Approximate values from a learned model for possibly hypothetical materials.

With ML-r²SCAN, we obtain for Co<sub>2</sub>PoGa (Pmma) a daylight transmission at 10 nm thickness of 28.8 %. Calculations on Tm2SeS (R3m) with ML-r²SCAN yield a daylight transmission at 10 nm thickness of 44.9 %. Calculations on Mo<sub>2</sub>Rh<sub>2</sub>Ga (C2/c) with ML-r²SCAN yield a daylight transmission at 10 nm thickness of 11.4 %. With ML-r²SCAN, we obtain for Y3ScMg4 (R-3m) a daylight transmission at 10 nm thickness of 29.9 %. Calculations on Cu4InTe5 (I4/m) with ML-r2SCAN+rVV10 yield a daylight transmission at 10 nm thickness of 48.7 %. Calculations on Co<sub>5</sub>CuPt<sub>6</sub> (Immm) with ML-r²SCAN yield a daylight transmission at 10 nm thickness of 16.5 %. Calculations on BaLaAu<sub>2</sub>Sb<sub>2</sub> (P6<sub>3</sub>/mmc) with ML-r2SCAN+rVV10 yield a daylight transmission at 10 nm thickness of 28.7 %. With ML-r²SCAN, we obtain for LuPtGe (P6<sub>3</sub>mc) a daylight transmission at 10 nm thickness of 33.5 %. With ML-r2SCAN+rVV10, we obtain for La<sub>8</sub>AsP<sub>5</sub> (I-4) a daylight transmission at 10 nm thickness of 55.7 %. Calculations on ScHfNi<sub>2</sub>Ga<sub>4</sub> (Amm2) with ML-r²SCAN yield a daylight transmission at 10 nm thickness of 23.3 %. With ML-r²SCAN, we obtain for Yb<sub>2</sub>MgSi<sub>2</sub> (P4/mbm) a daylight transmission at 10 nm thickness of 31.8 %. With ML-r²SCAN, we obtain for Hf<sub>3</sub>Ge<sub>4</sub>Si<sub>2</sub> (P-3m1) a daylight transmission at 10 nm thickness of 18.2 %. Calculations on La<sub>2</sub>Pd<sub>4</sub>AlGa<sub>3</sub> (P-4m2) with ML-r²SCAN yield a daylight transmission at 10 nm thickness of 38.0 %. Calculations on Sr<sub>12</sub>As<sub>2</sub>P<sub>4</sub>N<sub>3</sub> (R-3m) with ML-r2SCAN+rVV10 yield a daylight transmission at 10 nm thickness of 79.7 %. With ML-r²SCAN, we obtain for SrZnCuGe<sub>3</sub> (Fmmm) a daylight transmission at 10 nm thickness of 20.1 %. Calculations on LaYMg (Cmcm) with ML-r²SCAN yield a daylight transmission at 10 nm thickness of 23.0 %.